Estimated by a model fitted to DFT

formula  functional  remark  work of separation [J/m²]
P4/mmm MnIr(112) on Fm-3m TaC(100)  ML-estimated r2SCAN+rVV10  -  2.9
InSe(0001) (P-6m2) on a tetragonal Ba2HfS4(001) substrate  ML-estimated r2SCAN+rVV10  -  0.3
Pm-3m Sc3InN(100) on R-3m Ca2Pt3O8(0001)  ML-estimated r2SCAN+rVV10  this method failed a lab check: work of separation  5.7
Pmmn Cu3Al(021) on Pnma CaZrO3(010)  ML-estimated r2SCAN+rVV10  this method failed a lab check: work of separation  1.3
Cmcm TiSi2(010) on I4/mcm Cr5B3(001)  ML-estimated r2SCAN+rVV10  -  5.9
Fd-3m YRh2(100) on I41md NbP(001)  ML-estimated r2SCAN+rVV10  -  4
Os(0001) on TiSi2(111) (C49 structure)  ML-estimated r2SCAN+rVV10  this method has passed no lab check, and failed one on pairs that react  4.1
Hf(0001) coating on ZrSi(111)  ML-estimated r2SCAN+rVV10  this method has passed no lab check, and failed one on pairs that react  3.5
hexagonal Be(0001) on a fcc Pd(100) substrate  ML-estimated r2SCAN+rVV10  -  4.7
Pm-3m TiIr3(111) on P6/mmm La10Si8O3(10-10)  ML-estimated r2SCAN+rVV10  -  3.5
Ni(001) coating on Ti-terminated Ti5Si3(0001)  ML-estimated r2SCAN+rVV10  this method has passed no lab check, and failed one on pairs that react  4.8
P63/mmc Zn(0001) on Pm-3n W(111)  ML-estimated r2SCAN+rVV10  -  3.9
Pm-3m LaCd(100) on Pnma TiSi(110)  ML-estimated r2SCAN+rVV10  -  2.5
rock-salt TbAs(100) on an orthorhombic Cu3Sn(001) substrate  ML-estimated r2SCAN+rVV10  -  1.2
rock-salt GdSb(100) on a tetragonal RbN3(112) substrate  ML-estimated r2SCAN+rVV10  this method failed a lab check: work of separation  0.8
L10 NbIr(110) on a rutile IrO2(110) substrate  ML-estimated r2SCAN+rVV10  -  4.3
P21212 Pd7Se4(110) on Pnma TcP3(100)  ML-estimated r2SCAN+rVV10  this method failed a lab check: work of separation  2.3
cubic ZrO2(110) on a scheelite-type CaZnF4(001) substrate  ML-estimated r2SCAN+rVV10  -  1.3
orthorhombic Zr3AlN(021) on a cubic CsCl(110) substrate  ML-estimated r2SCAN+rVV10  this method failed a lab check: work of separation  0.7
C40 NbGe2(10-11) on a hexagonal TaSi2(10-11) substrate  ML-estimated r2SCAN+rVV10  -  3.7
AuCu3-type TmIn3(100) on a tetragonal PdS(001) substrate  ML-estimated r2SCAN+rVV10  this method failed a lab check: work of separation  2.6
cubic BaF2(111) on a cubic ZnAl2O4(111) substrate  ML-estimated r2SCAN+rVV10  -  1.6
Na(110) coating on ZrN(001)  ML-estimated r2SCAN+rVV10  this method has passed no lab check, and failed one on pairs that react  0.7
Os(0001) coating on TaC(110)  ML-estimated r2SCAN+rVV10  this method has passed no lab check, and failed one on pairs that react  5.2
hexagonal WN(0001) on a cubic FeNi3(111) substrate  ML-estimated r2SCAN+rVV10  -  5.4
P63/mmc AuSn(10-11) on Pm-3m Ca3PN(100)  ML-estimated r2SCAN+rVV10  this method failed a lab check: work of separation  1.5
trigonal Ag2BaS2(0001) on a hexagonal SrCuAs(11-20) substrate  ML-estimated r2SCAN+rVV10  -  1.3
orthorhombic PtGe2(110) on a perovskite CaSnO3(010) substrate  ML-estimated r2SCAN+rVV10  this method failed a lab check: work of separation  1.2
monoclinic TaSb2(20-1) on a rhombohedral RhF3(01-12) substrate  ML-estimated r2SCAN+rVV10  this method failed a lab check: work of separation  1.6
R-3m Th3N4(01-15) on I-42m Ag2BaGeS4(100)  ML-estimated r2SCAN+rVV10  -  0.7
B2 VTc(110) on a rhombohedral As(0001) substrate  ML-estimated r2SCAN+rVV10  -  2
tetragonal Ba2ZnN2(001) on a cubic InP(100) substrate  ML-estimated r2SCAN+rVV10  -  1.4